crystal; functional; specific interfacial energy [J m⁻²]
HfNi2Ga on AlSb(110); ML-r²SCAN; 0.56
HfZn2 on Si(111), with segregated Pd; ML-r²SCAN; 0.17
Pd/3C-SiC(100) contact; ML-r²SCAN; -0.37
WSi₂/AlGaAs₂(110) contact; ML-r²SCAN; 1.97
RhPb/Si(111) contact; ML-r²SCAN; -0.71
YC₂/Ga₂AsP(001) contact; ML-r²SCAN; -0.24
AuIn₂/GaP(110) contact; ML-r²SCAN; 0.92
NiAl/AlGaN₂(101̄0) contact; ML-r²SCAN; 1.63
ScIn₃/In₂AsP(001) contact; ML-r²SCAN; 0.19
ZrRu/4H-SiC(0001) contact; ML-r²SCAN; 1.94
WGe₂/InGaP₂(001) contact; ML-r²SCAN; 1.15
V₂Ga₅/AlSb(001) contact; ML-r²SCAN; 1.14
Rh₂Si/AlGaSb₂(110) contact; ML-r²SCAN; 0.48
CuGa₂/Ga₂AsSb(110) contact; ML-r²SCAN; 0.63
RuB₂/ZnO(101̄0) contact; ML-r²SCAN; 1.33
HfB₂/CdTe(001) contact; ML-r²SCAN; 1.88